Estimates for ideal, clean interfaces

[ML-r²SCAN+rVV10] P-3m1 ZrSe2(0001) on Fm-3m PbS(111): work of separation = 0.3 J/m²
[ML-r²SCAN+rVV10] YZn(100) [Pm-3m]/Sr(10-10) [P6_3/mmc] stack: work of separation = 1.6 J/m²
[ML-r²SCAN+rVV10] P63/mmc GaSe(0001) on R-3m Bi2Se3(0001): work of separation = 0.2 J/m²
[ML-r²SCAN+rVV10] ZnSnF6(01-12) [R-3]/MgPdF6(0001) [R-3] stack: work of separation = 0.1 J/m²
[ML-r²SCAN+rVV10] F-43m NiMnSb(110) on I4/mmm HfH2(101): work of separation = 2.1 J/m²
[ML-r²SCAN+rVV10] FePt(100) [P4/mmm]/AlP(110) [F-43m] stack (remark: this method failed a lab check: work of separation): work of separation = 2.4 J/m²
[ML-r²SCAN+rVV10] NbP(001) [I4_1md]/AgGaSe2(103) [I-42d] stack (remark: this method failed a lab check: work of separation): work of separation = 2.6 J/m²
[ML-r²SCAN+rVV10] Ir(111) coating on Nb-terminated NbB2(0001) (remark: this method has passed no lab check, and failed one on pairs that react): work of separation = 6.3 J/m²
[ML-r²SCAN+rVV10] SiO2(100) [P4_12_12]/InAs(110) [F-43m] stack: work of separation = 1.4 J/m²
[ML-r²SCAN+rVV10] Fm-3m DyH2(111) on Pna21 MgSiN2(100) (remark: this method failed a lab check: work of separation): work of separation = 1.8 J/m²
[ML-r²SCAN+rVV10] In(101) [I4/mmm]/GaF3(0001) [R-3c] stack (remark: this method failed a lab check: work of separation): work of separation = 1.1 J/m²
[ML-r²SCAN+rVV10] Na(110) [Im-3m]/LaPt2(100) [Fd-3m] stack: work of separation = 1.2 J/m²